KLiRb<sub>2</sub>Br<sub>4</sub> [P2/m, no. 10]
functional: ML-r2SCAN+rVV10 shifted to the HSE06 gap
Abbe coefficient: 38.3

Sc<sub>2</sub>CoO<sub>4</sub> [P4<sub>2</sub>/m, no. 84], absolute temperature 300 K
functional: ML-r2SCAN+U
percentage contribution of tunneling to thermal conductivity: 6.9

Li3Th3Si2Ag3S13 [Pmn21]
functional: ML-r2SCAN+rVV10
centroid of the phonon DOS: 221 cm-1

Ho3CuSiS7 [Cmc21], at 300 K
functional: ML-DFT (r2SCAN)
median phonon lifetime (heat-carrying modes): 16.8 ps

ScCs<sub>3</sub>TeS<sub>5</sub> [P2<sub>1</sub>3, no. 198]
functional: ML-r2SCAN+rVV10 and r2SCAN
piezoelectric coefficient d<sub>33</sub> maximized over crystal orientation: 4.7 pC/N

MgCdS2 [Cm]
functional: ML-DFT (r2SCAN)
elastic tensor component C<sub>66</sub>: 13.2 GPa

GaSnGe [F-43m, no. 216]
functional: ML-DFT (r2SCAN)
plasmonic FOM (−Re ε/Im ε) at 633 nm: 0.19

Ni<sub>2</sub>Mn<sub>6</sub>O<sub>13</sub>F<sub>3</sub> [P4/mmm, no. 123]
functional: ML-r2SCAN+U
current spin polarisation P: 98 %

Al<sub>4</sub>CuCa [P6/mmm, no. 191]
functional: ML-DFT (r2SCAN)
reflectance (λ = 650 nm): 65.4 %

Ti8Zn2Co14Pt7 [P-4b2]
functional: ML-DFT (r2SCAN)
average speed of sound: 3.18 km s⁻¹

Sn<sub>2</sub>GeO<sub>6</sub> [Pbcn, no. 60]
functional: ML-r2SCAN + SOC
r2SCAN gap with SOC: 2.17 eV

CH<sub>8</sub>BNaN<sub>2</sub>O [C2/c, no. 15]
functional: ML-DFT (r2SCAN)
r2SCAN gap without SOC: 5.63 eV

Ca2Rh3CuBi4 [P-4m2]
functional: ML-DFT (r2SCAN)
imaginary part of the interband dielectric function at 5 eV: 7.95

Na<sub>2</sub>Ca<sub>2</sub>S<sub>3</sub>O<sub>12</sub> [P-3m1, no. 164]
functional: ML-DFT (r2SCAN)
energy of cohesion: 4.76 eV atom⁻¹

Sc2IrIn [P4/mmm]
functional: ML-DFT (r2SCAN)
largest principal plasma frequency: 4.44 eV

Zn<sub>2</sub>RhCa<sub>3</sub> [Pnma, no. 62]
functional: ML-DFT (r2SCAN)
maximum ρλ over the transport axes: 41.9 ×10⁻¹⁶ Ω m²

TiZn<sub>13</sub>O<sub>12</sub> [R-3m, no. 166]
functional: ML-DFT (r2SCAN)
atomic volume: 11.9 A^3/atom

YScGe [P4/nmm, no. 129]
functional: ML-DFT (r2SCAN)
imaginary part of the interband dielectric function at 0.75 eV: 16.5

Y<sub>6</sub>Sb<sub>3</sub>Te<sub>2</sub>Se<sub>7</sub> [P1, no. 1]
functional: ML-r2SCAN+rVV10
ρ·λ: 77 ×10⁻¹⁶ Ω m²

GePd<sub>3</sub>Sb<sub>2</sub> [Ibam, no. 72]
functional: ML-DFT (r2SCAN)
imaginary part of the interband dielectric function at 0.5 eV: 85

PbRb<sub>2</sub>Te<sub>3</sub>S<sub>12</sub> [R-3m, no. 166]
functional: ML-r2SCAN shifted to the HSE06 gap
predicted absorption threshold measured from the band-gap energy: 0.282 eV

SnIn<sub>3</sub>Ca<sub>4</sub> [P4/mmm, no. 123]
functional: ML-DFT (r2SCAN)
remark: probably metallic, and in good metals electrons carry most of the heat
lower limit of lattice thermal conductivity: 0.495 W/(m K)

PtMnZnFe [Pmmm, no. 47]
functional: ML-DFT (r2SCAN)
elastic tensor component C<sub>44</sub>: 97.1 GPa

WBiK<sub>3</sub>O<sub>6</sub> [P-1, no. 2]
functional: ML-DFT (r2SCAN)
incompressibility K: 37 GPa